Learned estimates of DFT results for possibly hypothetical materials (not calculations).

[ML-r2SCAN+rVV10] Bi2InSe4I (Cmcm): E = 39.0 GPa
[ML-DFT (r2SCAN)] C₂H₈CoMoN₂O₄ (#174): r2SCAN E_g w/o SOC = 1.88 eV
[ML-r2SCAN shifted to the HSE06 gap] Rh₂LaO₄Br (#123): refractive index at 589 nm (E ⊥ c) = 2.78
[ML-DFT (r2SCAN)] CaFe₂Cu₃NiSb₂Pt₆ (#8): longitudinal speed of sound = 4.10 km/s
[ML-r2SCAN+rVV10] C3H6Rb2N10O4 (P-1): density of states effective mass of holes = 11.1 m0
[ML-DFT (r2SCAN)] NdNi2F2 (I4/mmm): width of the hyperbolic frequency range = 0.483 eV
[ML-r2SCAN shifted to the HSE06 gap] NpRaBa₂O₆ (#123): Abbe value = 32.7
[ML-r2SCAN+rVV10] Bi₂GaNb (#12) (remark: probably metallic, and in good metals electrons carry most of the heat): minimal lattice thermal conductivity (k_min) = 0.488 W/(m·K)
[ML-r2SCAN+rVV10] ZnSrBaP₂ (#83): hole effective mass along the c axis = 0.70 m0
[ML-DFT (r2SCAN)] AlNbTi₂ (#225): plasmonic quality factor −ε_1/ε_2 at 633 nm = 0.03
[ML-hybrid DFT (HSE06)] Zn₂Mg₂TeSe₃ (#5): magnetic moment = 0.000 μB per atom
[ML-r2SCAN+rVV10] LaYSe3 (Pnma): phonon free energy F_ph(100 K) = 18.5 meV/atom
[ML-DFT (r2SCAN)] Ni₃Pt (#139): ρλ product along the best axis = 6.11 ×10⁻¹⁶ Ω m²
[ML-r2SCAN + spin-orbit coupling] Pr2TiO5 (Pnma): VB spin-splitting coefficient α = 0.0000 eV Å
[ML-DFT (r2SCAN)] Ta₅Si₅Ru₆Rh₄ (#2): ferromagnetic stabilization energy relative to the lowest competing magnetic order = -1 meV per magnetic atom
[ML-r2SCAN shifted to the HSE06 gap] sodalite (Al₃Na₄Si₃O₁₂Cl): theoretical maximum power conversion efficiency of a 0.5 μm thick solar cell from direct absorption = 0.0 %